Y4GaSbS9 [Aea2], Zr_Y defect / ML-r2SCAN with HSE06 band edges (remark: further charges may be stable) / transition level above valence band (0/-1): 2.56 eV
LaIn3N4 [Cm], N_i defect / ML-r2SCAN with HSE06 band edges (remark: further charges may be stable) / transition level above valence band (0/-1): 1.36 eV
BaMg2As2 [P-3m1], Na on Ba's site / ML-r2SCAN+rVV10 with HSE06 band edges (remark: further charges may be stable) / transition level above valence band (0/-1): 0.03 eV
Au32TeS15 [P-43m], Mg_Au defect / ML-r2SCAN+rVV10 with HSE06 band edges (remark: further charges may be stable) / transition level above valence band (0/-1): 1.68 eV
KAlSb2As2 [R-3m], V_Sb defect / ML-DFT-HSE06 (remark: further charges may be stable) / transition level above valence band (0/-1): 0.15 eV
BN [F-43m], C on N's site / ML-DFT-r2SCAN (remark: further charges may be stable) / transition level above valence band (0/-1): 1.05 eV
BaAgP [P63/mmc], Ge_P defect / ML-r2SCAN with HSE06 band edges (remark: further charges may be stable) / transition level above valence band (0/-1): 0.03 eV
HgGa4Sb4Te [R3m], Li on Hg's site / ML-DFT-HSE06 (remark: further charges may be stable) / transition level above valence band (0/-1): 0.01 eV